Estimates, from a fitted model

# ML-estimated elastic constant C12 [GPa]; ML-estimated melting point [kelvin]; ML-estimated ΔH_f [eV/atom]; ML-estimated mean atomic volume [Å^3]
B2 Mo5 Ta1 [#140] = 172, 2606, -0.36, 13.12
Cl1 Li1 O3 [#198] = 16.2, 501, -0.77, 12.68
Ho2 O7 Pd2 = 132, 1932, -2.16, 11.64
Pb$_{0.8}$Sn$_{0.2}$ [#229] = 41.7, 544, -0.03, 30.0
Ba1 F3 Tl1 = 27.1, 952, -3.13, 20.8
W$_{0.9}$Mo$_{0.1}$ [#229] = 202, 3361, -0.03, 15.73
Pd0.9In0.1 = 133, 1654, -0.20, 15.17
Sb7 V3 = 27.9, 1229, -0.15, 20.8
Ti0.98Si0.02 = 87, 1847, -0.07, 17.46
AlSe = 28.4, 1375, -0.98, 24.3
Br1 H1 O3 = 13.2, 366, -0.25, 12.95
Fe$_{0.48}$Mn$_{0.52}$ [#225] = 99, 1637, -0.03, 12.00
S7 Tb2 Ti2 = 54, 1539, -1.86, 19.76
Mo$_3$Sb$_{5.78}$Te$_{1.22}$ = 74, 1474, -0.16, 22.5
Cr1 O6 Sb1 Sn1 = 165, 1974, -1.96, 11.10
Se$_{0.89}$Ta$_{0.11}$ [#229] = 14.4, 805, -0.31, 26.0
Ga2 Ta1 = 95, 1503, -0.21, 17.03
Ag2 F6 Ge1 = 41.4, 696, -2.02, 13.98
Br1 Cl3 O4 Sb4 = 19.2, 661, -1.25, 21.3
Ag1 Ca1 F3 = 51, 1127, -2.93, 14.39
Sr$_{0.85}$Ba$_{0.15}$ = 9.9, 945, -0.01, 56.7
K9 N4 Pr1 = 17.6, 874, -0.16, 27.0
Cd1 Cl2 I1 Na1 = 16.2, 672, -1.41, 28.1
Pt11 Ti1 Zn3 = 194, 1645, -0.49, 14.84